Predictions of a model fitted to DFT for real and hypothetical materials:

With ML-r2SCAN, we obtain for tetragonal Ga3Co4Y2Ge [P-4m2] a daylight transmission at 10 nm thickness of 29.3 %.